Output of a DFT surrogate for known or invented materials (not simulated directly).

We ran ML-r2SCAN + SOC on NaCaInBr6 (space group P-31c) and found that its valence spin splitting is 0.00 meV.